# Machine-learning estimates

With ML-r2SCAN, we obtain for Hf$_2$TeAs(01-12) (space group R-3c, no. 167) a work function Φ of 3.87 eV.